Machine-learning estimates for real and hypothetical materials.

| formula | functional | volumetric mass density [g/cm³] |
|---|---|---|
| amorphous 78SiO₂·15.9Sc₂O₃·6.1Al₂O₃ | an ML model of a learned potential | 2.6 |
| amorphous 83SiO₂·17MgO | an ML model of a learned potential | 2.3 |
| amorphous Si₀.₆Mg₀.₃₄Ti₀.₀₆O₀.₈₃N₀.₅₅₃ | an ML model of a learned potential | 2.8 |
| amorphous Si₉Sb₁₄Se₇₇ | an ML model of a learned potential | 4.3 |
| amorphous Si₀.₄₈Sc₀.₄₃Al₀.₀₉O₀.₈₇N₀.₅₈ | an ML model of a learned potential | 3.2 |
| amorphous La₀.₄₄Si₀.₄₂Ta₀.₁₄O₁.₀₂₃N₀.₅₅₁ | an ML model of a learned potential | 5.4 |
| amorphous Se39Ga15S46 | an ML model of a learned potential | 3.3 |
| amorphous Si₀.₅₃Ti₀.₃₅Sc₀.₁₂O₁.₁₅₉N₀.₅₂₁ | an ML model of a learned potential | 3.3 |
| amorphous 76.5SiO₂·13.6Ta₂O₅·9.9La₂O₃ | an ML model of a learned potential | 4.0 |
| amorphous Ga₁₀Ge₁₁Te₄₆S₃₃ | an ML model of a learned potential | 4.5 |
| amorphous Si₁₄As₆Te₅₀S₃₀ | an ML model of a learned potential | 4.1 |
| amorphous Si82Ta18 oxide | an ML model of a learned potential | 3.1 |
| amorphous As77Al23 oxide | an ML model of a learned potential | 3.3 |
| amorphous Ga₁₀Ge₂₂Te₃₁S₃₇ | an ML model of a learned potential | 4.2 |
| amorphous 43.9La₂O₃·48.9SiO₂·7.2TiO₂ | an ML model of a learned potential | 5.1 |
| amorphous Ge₁₄Te₈₆ | an ML model of a learned potential | 5.5 |
| amorphous 40.8Al₂O₃·46.2SiO₂·13.1La₂O₃ | an ML model of a learned potential | 3.4 |
| amorphous Si₀.₆₈Sc₀.₂₄La₀.₀₅Ti₀.₀₃O₁.₁₀₈N₀.₄₉₈ | an ML model of a learned potential | 3.1 |
| amorphous Ge18Te82 | an ML model of a learned potential | 5.4 |
| amorphous As45La41Mg14 oxide | an ML model of a learned potential | 4.9 |
| amorphous Al₀.₆₉Si₀.₃₁O₀.₉₅₂N₀.₄₆₉ | an ML model of a learned potential | 2.9 |
| amorphous 47.1La₂O₃·18.2Y₂O₃·19.8TiO₂·14.9SiO₂ | an ML model of a learned potential | 5.4 |
| amorphous Ge₃₂Te₅₂Se₁₆ | an ML model of a learned potential | 5.0 |
| amorphous 53.3Al₂O₃·36.1SrO·10.7Ta₂O₅ | an ML model of a learned potential | 4.1 |
| amorphous Ga₁₉Ge₁₇Sb₁₉Se₄₅ | an ML model of a learned potential | 5.0 |
| amorphous Al₀.₆₂Si₀.₃₈O₀.₈₄₅N₀.₅₆₃ | an ML model of a learned potential | 2.9 |
| amorphous Si₉As₂₉Se₆S₅₆ | an ML model of a learned potential | 2.7 |
| amorphous La₀.₇Si₀.₃O₁.₃₂₆N₀.₂₁₆ | an ML model of a learned potential | 5.4 |
| amorphous 85.7SiO₂·14.3Ta₂O₅ | an ML model of a learned potential | 3.4 |
| amorphous Si86Ta14 oxynitride with 36% N | an ML model of a learned potential | 3.4 |
| amorphous Ge₁₅Te₂₃S₆₂ | an ML model of a learned potential | 3.3 |
| amorphous Si24Te14S52Se10 | an ML model of a learned potential | 2.5 |